A fitted model's guesses (not simulated directly).

According to ML-r²SCAN, Ta$_{2}$SiMn$_{3}$ (space group P4/mmm) has a solar energy absorption of an opaque layer of 43.9 %.
According to ML-r2SCAN+U and HSE06, Rb$_{3}$Cu$_{2}$F$_{7}$ (space group C2) has a max. longitudinal piezo coefficient e of 0.11 C/m2.